Learned estimates of DFT results for materials that may not exist (not first-principles results)

[ML-r2SCAN meta-GGA] tetragonal Nb3Ge2 in P4/mbm: 66 component of the elastic stiffness tensor in Voigt notation = 102.0 GPa
[ML-r2SCAN meta-GGA] Ti2WC3 in C2/m: 66 component of the elastic stiffness tensor in Voigt notation = 223.6 GPa
[ML-r2SCAN meta-GGA] tetragonal Sr2AuSn in P4/mmm: 66 component of the elastic stiffness tensor in Voigt notation = 23.7 GPa
[ML-r2SCAN meta-GGA] tetragonal AgBiMo2O8 in I-4: 66 component of the elastic stiffness tensor in Voigt notation = 39.9 GPa